Learned estimates of DFT results for materials that may not exist

1. orthorhombic Cu2GeTe3(010)/cubic SrZrO3(100) contact: ML-r²SCAN+rVV10 with HSE06 band edges (remark: this method failed a lab check) Schottky barrier to the conduction band 2.6 eV